Estimated by a model fitted to DFT

- cubic La (111) on top of orthorhombic Na2PtO2 (001): estimated r²SCAN+rVV10 (remark: this method failed a lab check: work of separation) work of separation (WoS) 1.23 J/m2
- cubic LuS (100) on top of tetragonal CuInS2 (101): estimated r²SCAN+rVV10 (remark: this method failed a lab check: work of separation) work of separation (WoS) 1.63 J/m2
- hexagonal LaCu2 (10-11) on top of tetragonal Pt3Ge (112): estimated r²SCAN+rVV10 work of separation (WoS) 3.41 J/m2
- face-centered cubic Pd (111) on top of body-centered cubic Ta (111): estimated r²SCAN+rVV10 work of separation (WoS) 5.15 J/m2